In place of calculations or measurements, all entries below give a machine-learned model's estimate of what the named method would yield. Some random noise has been added.

As for the 1NN complex of the aluminum-on-Mo substitution with an added copper atom on top of the layer in ML MoSe₂, the pair stabilization energy (energy saved by combining two neutral defects into a neutral complex) with ML-hybrid DFT (HSE06) comes out at 2.2 eV.
For reference, the ML-hybrid DFT (HSE06) defect-defect binding energy for ML MoSe₂ containing substitutional carbon on the Se site and a single carbon atom replacing Se as nearest neighbours (remark: all defects neutral) is 0.8 eV.
Note that the ML-hybrid DFT (HSE06) binding energy (positive if they attract) (between neutral defects) for Al at an interstitial site next to an O vacancy defect in A-lanthana is 1.1 eV.
Note that the ML-hybrid DFT (HSE06) complex binding energy for neutral defects (isolated defects minus complex) for antimony replacing calcium complexed with a chlorine interstitial defect in CaF2 (Fm-3m) is about 6.58 eV.
The ML-hybrid DFT (HSE06) result for the defect binding energy (pair and separate parts all uncharged, positive means bound) of the 1NN complex of nitrogen at a site normally held by Se with one lithium atom adsorbed on the sheet in ML MoSe₂ is about 2.1 eV.
Density functional theory with ML-hybrid DFT (HSE06) puts the E_bind for neutral pair from neutral constituents (isolated defects minus complex) for a complex of a nitrogen substitutional on oxygen and lithium in an interstitial position (N_O–Li_i) in cuprite Cu2O at 1.64 eV.
Using ML-hybrid DFT (HSE06), we find that the binding energy for neutral pair from neutral constituents (energy cost of separating the pair) for a niobium substitutional on indium adjacent to a chromium substitutional on gallium in CuAu-type In0.5Ga0.5As (ordered alloy structure) is 0.3 eV.
When interstitial Cu next to interstitial Hf in β-Ga2O3 (C2/m) is treated with ML-hybrid DFT (HSE06), the binding energy Eb (positive = bound) for neutral pair from neutral constituents is about -1.3 eV.
What does ML-hybrid DFT (HSE06) give for the E_b (neutral pair from neutral constituents, energy cost of separating the pair) of the Re_Sr–Zn_Sr pair in tetragonal O₃SrTi? about 0.9 eV.
With ML-hybrid DFT (HSE06), the E_bind (energy released on pairing) for neutral pair from neutral constituents for the Nb–Te complex (Nb_{i}–Te_{P}) in 3C-gallium(III) phosphide is 0.2 eV.
